Crystal; Symmetry; Theory; Bulk modulus K [GPa]
trigonal KNb6Se8; #147; ML-r²SCAN; 86
rhombohedral Na6AgSc14As7S14; #146; ML-r²SCAN+rVV10; 69
tetragonal Pr4CdS3; #139; ML-r²SCAN+rVV10; 76
trigonal Nb4Fe6AlSi; #164; ML-r²SCAN; 175
CaCuZn; Imm2; ML-r²SCAN; 57
orthorhombic I2Ni5As4; #69; ML-r²SCAN; 49.4
hexagonal CsSc3Te4; #194; ML-r²SCAN; 42.3
Rh4IrPd; P4/mmm; ML-r²SCAN; 276